Estimates for ideal, clean interfaces

With surrogate r²SCAN+rVV10, we obtain for α-V3S(110)/tetragonal Ta2Se(001) a work of separation W_sep of 1.21 J/m^2. With surrogate r²SCAN+rVV10, we obtain for trigonal Pr2O3(0001)/trigonal MgBr2(0001) a work of separation W_sep of 0.39 J/m^2.